amorphous Sb0.31Te0.69 by an ML model of a learned potential => specific mass 6.1 g/cm^3
amorphous Ga0.06Sb0.27Te0.14Se0.53 by an ML model of a learned potential => specific mass 5.2 g/cm^3
amorphous Y50La23Ta17As10 oxide by an ML model of a learned potential => specific mass 5.8 g/cm^3
amorphous Ge27Se39S34 by an ML model of a learned potential => specific mass 3.2 g/cm^3
amorphous Al0.45La0.32Si0.23O1.615 by an ML model of a learned potential => specific mass 4.1 g/cm^3
amorphous As84Sr16 oxynitride with 7% N by an ML model of a learned potential => specific mass 3.9 g/cm^3
amorphous Si0.06Te0.15S0.79 by an ML model of a learned potential => specific mass 2.7 g/cm^3
amorphous Bi0.16Ga0.15Te0.16S0.53 by an ML model of a learned potential => specific mass 4.3 g/cm^3